{"formula": "film of rock-salt NdS(100) on cubic RbBr(100), fit 3", "xc": "ML-r²SCAN+rVV10 with HSE06 band edges", "remark": "this method failed a lab check; 4f levels left out", "electron barrier [eV]": 0.38}
{"formula": "Pt3Sn(111) on TiSi2(010) (C54 structure)", "xc": "ML-r²SCAN+rVV10", "remark": "this method failed a lab check", "work of separation [J/m²]": 3.42}
{"formula": "Ca2CuMoO6", "sg": "P21/c", "xc": "ML-r²SCAN", "hole mass [m_e]": 3.4}
{"formula": "GaAl2CON", "sg": "R3m", "xc": "ML-r²SCAN", "bulk modulus [GPa]": 193}
{"formula": "VS₂/1L InSe contact", "xc": "ML-r²SCAN+rVV10", "unrelaxed work of separation [J/m²]": 0.25}
{"formula": "Be4 Ge1 N4", "sg": "P2₁/c, monoclinic", "case": "Nᵢ center, in the growth that favours it most", "xc": "ML-r²SCAN with HSE06 band edges", "remark": "further charges may be stable", "formation energy with Fermi level in mid gap [eV]": 4.85}
{"formula": "barium digermanate (BaGe₂O₅)", "sg": "Cmcm, orthorhombic", "case": "(010) facet", "xc": "ML-r²SCAN", "ionization energy [eV]": 5.85}
{"formula": "praseodymium titanate (Pr₂Ti₂O₇)", "sg": "Fd-3m, cubic", "xc": "ML-GGA-PBEsol", "static permittivity": 192}
{"formula": "S35 Se1 Si18", "sg": "I4/mmm, tetragonal", "xc": "ML-r²SCAN and r²SCAN+rVV10", "static permittivity": 5.16}
{"formula": "trigonal SrMg₂Bi₂(0001) deposited on cubic BaO(100)", "xc": "ML-r²SCAN+rVV10", "remark": "this method failed a lab check", "work of separation [J/m²]": 0.97}
{"formula": "ZnS₀.₂₅Se₀.₆₂₅Te₀.₁₂₅–AlGaAs (25% Al) heterointerface, (001) orientation, at the in-plane lattice constant of GaAs", "xc": "ML-HSE06 with spin–orbit coupling", "remark": "this method failed a lab check", "electron barrier from the first layer into the second [eV]": 0.10}
{"formula": "non-crystalline Ge₃₉As₁₉Se₄₂", "xc": "an ML model of a learned potential", "density [g/cm³]": 4.60}